Calculated results with some random noise added

formula, space group, system, functional, remark, result
monoclinic ZrO2, P21/c, Ca on Zr's site next to Hf on Zr's site, approximate HSE06, the host may rearrange around Ca_Zr–Hf_Zr(0); the host may rearrange around Ca_Zr(0), pair binding energy for Fermi level at the host's own trapped hole's level (isolated defects minus complex) 0.11 eV
Si, -, vanadium interstitial neighboring a substitutional Au impurity, approximate HSE06, -, charge-state transition level (0/−) under the CBM 1.08 eV
HfO2, Pca21, Si on Hf's site next to Y on Hf's site, approximate HSE06, -, pair binding energy for neutral pair from neutral constituents (isolated defects minus complex) 0.5 eV
anatase TiO2, -, "migration of the Au interstitial, triply positive", approximate r2SCAN, -, 3D migration barrier 1.85 eV
GaN, -, Sn at the Ga position neighboring Ca at the Ga position, approximate HSE06, -, pair binding energy for neutral pair from neutral constituents (isolated defects minus complex) 2.79 eV
2H-MoS2, -, Re at the Mo position neighboring Cl at the S position, approximate HSE06, -, charge-state transition level (+/0) referenced to the VBM 0.32 eV
theta-Al2O3, -, N at the O position neighboring F at the O position, approximate HSE06, -, pair binding energy for neutral pair from neutral constituents (isolated defects minus complex) 4.28 eV
zinc-blende InP, F-43m, S on P's site next to Si on In's site, approximate HSE06, -, pair binding energy for Fermi energy at mid-gap (isolated defects minus complex) -0.43 eV
hexagonal La2O3, -, "V_La-mediated Ge_La diffusion, doubly negative", approximate r2SCAN, "The lowest form's or the saddle's largest moves, in the smaller cell and then in HSE06, add up to over 0.8 Å, so HSE06's value is less sure", Em in the (0 0 1) plane 1.84 eV
BAs, F-43m, "Ni migration by the interstitial mechanism, zinc-blende, charge 0", approximate HSE06, -, 3D migration barrier 1.31 eV
bixbyite In2O3, Ia-3, Ga on In's site next to a vacancy of In, approximate HSE06, the host may rearrange around Ga_In–v_In(+1), charge-state transition level (+/0) under the CBM 2.22 eV
GaP, -, Te at the P position neighboring S at the P position, approximate HSE06, the host may rearrange around S_P–Te_P(0), charge-state transition level (2+/0) referenced to the VBM 2.15 eV
cubic Y2O3, Ia-3, Si on Y's site next to interstitial H, approximate HSE06, -, pair binding energy for neutral pair from neutral constituents (isolated defects minus complex) 3.43 eV
bulk 2H-WSe2, -, "migration of the Ni interstitial, net charge 0", approximate r2SCAN, -, Em in the (0 0 1) plane 1.41 eV
HfZrO4, Pc, "Mg on Hf's site next to Ti on Hf's site, an ordered alloy", approximate HSE06, -, charge-state transition level (2−/3−) referenced to the VBM 4.08 eV
zinc-blende SiGe, F-43m, "Ga on Si's site next to Ga on Si's site, an ordered alloy", approximate HSE06, -, pair binding energy for neutral pair from neutral constituents (isolated defects minus complex) -0.39 eV
AlN, -, H interstitial neighboring Ca at the Al position, approximate HSE06, -, charge-state transition level (0/2−) referenced to the VBM 3.89 eV
rutile GeO2, -, "migration of the Al interstitial, triply positive", approximate r2SCAN, -, migration barrier along [0 0 1] 0.72 eV
zinc blende BN, -, vacancy on the N sublattice neighboring S at the N position, approximate HSE06, S_N–v_N(0) can rearrange into a lower defect; S_N–v_N(-2) can rearrange into a lower defect; S_N–v_N(-2) has rearranged away from the named sites; S_N–v_N can rearrange into a lower defect, charge-state transition level (0/2−) referenced to the VBM 5.05 eV
zinc-blende AlAs, F-43m, O on As's site next to a vacancy of Al, approximate HSE06, v_Al can rearrange into a lower defect, pair binding energy for (O_As–V_Al) (q = 0) from O_As (q = +1) + V_Al (q = -1) (isolated defects minus complex) 2.31 eV
orthorhombic YF3, -, "migration of the Pd interstitial, doubly positive, unpaired electrons: 2", approximate r2SCAN, "If the spin changes on the way, to 0 unpaired electrons, the barrier in HSE06 could be as low as 1.63 eV", migration barrier along [0 1 0] 1.74 eV
rutile SnO2, -, "migration of the N interstitial, triply positive", approximate r2SCAN, -, migration barrier along [0 0 1] 0.69 eV
CdTe, -, As at the Te position neighboring Ag at the Cd position, approximate HSE06, the host may rearrange around As_Te(+1), pair binding energy for (Ag_Cd–As_Te) (q = +2) from Ag_Cd (q = 0) + As_Te (q = +1) + h⁺ (isolated defects minus complex) 0.72 eV
garnet Y3Al5O12, -, "migration of the Cr interstitial, triply positive, unpaired electrons: 3", approximate r2SCAN, -, 3D migration barrier 1.37 eV
alpha-quartz SiO2, P3221, C on Si's site next to S on O's site, approximate HSE06, C_Si–S_O can rearrange into a lower defect, pair binding energy for (C_Si–S_O) (q = -1) from C_Si (q = 0) + S_O (q = 0) + e⁻ (isolated defects minus complex) 1.37 eV
GaAs, -, Zn at the Ga position neighboring Be at the Ga position, approximate HSE06, -, pair binding energy for neutral pair from neutral constituents (isolated defects minus complex) 0.18 eV
LiTaO3, R3c, "F migration by the interstitial mechanism, rhombohedral, charge -1", approximate r2SCAN, -, 3D migration barrier 0.64 eV
MgO, -, "migration of the Cl interstitial, singly negative", approximate r2SCAN, -, 3D migration barrier 0.7 eV
ZnSe, -, vacancy on the Se sublattice neighboring N at the Se position, approximate HSE06, -, pair binding energy for Fermi energy at the valence band edge (isolated defects minus complex) 0.73 eV
InGaZnO4, "P2/m, no. 10", "interstitial O neighboring Sn at the In position, ordered arrangement of the alloy atoms", approximate HSE06, -, pair binding energy for (Sn_In–O_i) (q = +1) from Sn_In (q = +1) + O_i (q = 0) (isolated defects minus complex) -0.05 eV
C-type Sc2O3, -, H interstitial neighboring a vacancy on the Sc sublattice, approximate HSE06, the host may rearrange around v_Sc–H_i(+1), charge-state transition level (+/0) referenced to the VBM 1.33 eV
Cu, -, V_Cu-mediated Nb_Cu diffusion, approximate r2SCAN, -, 3D migration barrier 0.97 eV